Output of a DFT surrogate (not simulated directly)

ML-HSE06 predicts that CdAgBiF6 in P42nm has a refractive index anisotropy (Δn) of 0.047. ML-HSE06 predicts that Y3HSnS7 in R3m has a refractive index anisotropy (Δn) of 0.019. ML-HSE06, of the electrons alone, at long wavelengths gives Al2BaO4 in Pnma a refractive index anisotropy (Δn) of 0.018. ML-HSE06, on the structure from r2SCAN, of the electrons alone, at long wavelengths gives Co4Y3La9O24 in Pmmn a refractive index anisotropy (Δn) of 0.056. ML-HSE06 predicts that RbNaHfS3 in C2/c has a refractive index anisotropy (Δn) of 0.266. ML-r2SCAN predicts that ScLa2SbO7 in Imma has a refractive index anisotropy (Δn) of 0.026. ML-r2SCAN gives VTlLuF9 in P4mm a refractive index anisotropy (Δn) of 0.026. ML-r2SCAN gives Na3CaFeO4 in P-1 a refractive index anisotropy (Δn) of 0.052. ML-r2SCAN+U and HSE06 predicts that PtBe2O3 in P4_2/mmc has a refractive index anisotropy (Δn) of 0.314. ML-r2SCAN and r2SCAN+rVV10 predicts that Bi2ZnS4 in R3m has a refractive index anisotropy (Δn) of 0.568. ML-r2SCAN, of the electrons alone, at long wavelengths predicts that GaY3N4 in Cm has a refractive index anisotropy (Δn) of 0.115. ML-r2SCAN+U and HSE06 predicts that Li3PO4 in Pmn21 has a refractive index anisotropy (Δn) of 0.015. ML-HSE06 gives ZnSO4 in Cmcm a refractive index anisotropy (Δn) of 0.024. ML-HSE06, of the electrons alone, at long wavelengths predicts that Ga2Am4O9 in P3 has a refractive index anisotropy (Δn) of 0.016. ML-r2SCAN+U and HSE06 predicts that Cd10Ta2Li15Sb3O30 in P-1 has a refractive index anisotropy (Δn) of 0.046. ML-r2SCAN gives Mo2SrMgO8 in I-4m2 a refractive index anisotropy (Δn) of 0.093.